Machine-learning estimates, not calculations

α-Ti₃AlC₂(0001)/orthorhombic MoP₂(010) interface by ML-predicted r2SCAN+rVV10 -> work of separation 3.54 J/m²
tetragonal CuAu(110)/orthorhombic CoGe₂(201) interface by ML-predicted r2SCAN+rVV10 -> work of separation 2.41 J/m²
tetragonal NbP(103)/γ′-Cu₃Al(001) interface by ML-predicted r2SCAN+rVV10 -> work of separation 2.34 J/m²
R-3m PdCoO2(0001) on Pm-3m HoRh(110) by ML-predicted r2SCAN+rVV10 -> work of separation 4.63 J/m²
hexagonal Pt₂Ge(112̄1)/tetragonal InGaSb₂(100) [zincblende (110)] interface by ML-predicted r2SCAN+rVV10 (remark: this method failed a lab check: work of separation) -> work of separation 1.57 J/m²
hexagonal Mg(0001)/hexagonal Y₅Ge₃(0001) interface by ML-predicted r2SCAN+rVV10 -> work of separation 1.46 J/m²
cubic BaSe(100)/orthorhombic P(010) interface by ML-predicted r2SCAN+rVV10 -> work of separation 0.41 J/m²
monoclinic Nb₆C₅(110)/hexagonal Ho(101̄0) interface by ML-predicted r2SCAN+rVV10 -> work of separation 3.72 J/m²
cubic VH₂(111)/fluorite CaF₂(111) interface by ML-predicted r2SCAN+rVV10 (remark: this method failed a lab check: work of separation) -> work of separation 0.42 J/m²
P-4m2 CdZnTe2(112) [zincblende (110)] on I-42d AgAlTe2(110) by ML-predicted r2SCAN+rVV10 -> work of separation 0.83 J/m²
P4/mmm TiAl(101) on F-43m BP(111)A by ML-predicted r2SCAN+rVV10 (remark: this method failed a lab check: work of separation) -> work of separation 3.22 J/m²
Pt(001) on TaN(11−20) (ε-TaN structure) by ML-predicted r2SCAN+rVV10 (remark: this method has passed no lab check, and failed one on pairs that react) -> work of separation 2.48 J/m²